- Y2Cu2S3 [R-3m]: ML-r²SCAN+rVV10 density 5.08 g cm⁻³